RbBr in Cmcm was studied in ML-r²SCAN+rVV10, where its distance to the next valence band equals 0.009 eV.
Within ML-DFT-r2SCAN, Na2Mg3F8 in P1 is found to have a distance to the next valence band of 0.007 eV.
Within ML-DFT-r2SCAN, Al2Pb4O7 in P-3, no. 147 is found to have a distance to the next valence band of 0.254 eV.
CaZn2V2O8 in R-3m, no. 166 was studied in ML-DFT-r2SCAN, where its distance to the next valence band equals 0.022 eV.
Bi3H19C23Cl3O6 in P-1, no. 2 was studied in ML-r²SCAN+rVV10, where its distance to the next valence band equals 0.286 eV.
Within ML-DFT-r2SCAN, Na9Ge2O11N in P1, no. 1 is found to have a distance to the next valence band of 0.004 eV.
Within ML-r²SCAN+rVV10, Fr2NaLaI6 in Fm-3m is found to have a distance to the next valence band of 0.000 eV.
Within ML-DFT-r2SCAN, AgBiCr4O14 in I4 is found to have a distance to the next valence band of 0.007 eV.
Within ML-DFT-r2SCAN, LiAc2HSe3 in Immm is found to have a distance to the next valence band of 0.387 eV.
MoWKO6 in P-62m, no. 189 was studied in ML-DFT-r2SCAN, where its distance to the next valence band equals 0.180 eV.
ordered FrBr0.75Cl0.25 in Pm-3m, no. 221 was studied in ML-r²SCAN+rVV10, where its distance to the next valence band equals 0.000 eV.
Sr2As2O5 in Immm, no. 71 was studied in ML-DFT-r2SCAN, where its distance to the next valence band equals 0.805 eV.
Within ML-r²SCAN+rVV10, YLaTl2S4 in P2/m, no. 10 is found to have a distance to the next valence band of 0.857 eV.
Within ML-DFT-r2SCAN, MnGeF4 in Amm2, no. 38 is found to have a distance to the next valence band of 0.707 eV.
Ti2MgLiCs4FrTe8 in P-1, no. 2 was studied in ML-r²SCAN+rVV10, where its distance to the next valence band equals 0.015 eV.
Within ML-r²SCAN+rVV10, YTl2S4 in Pbca, no. 61 is found to have a distance to the next valence band of 0.000 eV.